Estimates from a network trained on simulations for known or invented materials:

cobalt aluminide (110) bonded to Ti-terminated Mn5Si3-type pentatitanium trisilicide (10−11) / ML-r2SCAN+rVV10 (remark: this method failed a lab check) / work of separation: 3.53 J/m²
Li3AgSn4Sb4S4 (Cm, #8), S_Sb center, at the allowed chemical potentials that minimize its formation energy / ML-r2SCAN+rVV10 with HSE06 band edges (remark: further charges may be stable) / formation energy with Fermi level in mid gap: 1.27 eV
Cs2PbBr6 (Fm-3m, #225) / ML-r2SCAN+rVV10 / electron effective mass: 0.30 electron masses
Cu2ZrAu (Fm-3m, #225), (110) face / ML-r²SCAN / adsorption energy of H by r2SCAN: -0.84 eV
TiTaCAs (P-3m1), (01-11) surface / ML-r²SCAN / work function: 4.11 eV
Ni(111) on SrO-ended SrTiO3(001) (cubic perovskite structure) / ML-r2SCAN+rVV10 with HSE06 band edges / electron barrier: 0.99 eV
BeGa2Si2O8 (I41/acd, #142), Si and Be on each other's sites, charge: 0 / ML-r2SCAN+U / energy to exchange two nearby atoms: 2.31 eV
amorphous Zr46Si36B10Ge8 oxynitride with 38% N / ML-r2SCAN+rVV10 (remark: a learned potential made the glass) / density: 4.23 g/cm³